Learned estimates of DFT results for known or invented materials.

[ML-r²SCAN+rVV10] PtTe bilayer (remark: this method failed a lab check): work of separation = 0.71 J/m²
[ML-r²SCANh] VGaSr2O6 (space group I4/m, #87): static dielectric constant κ = 48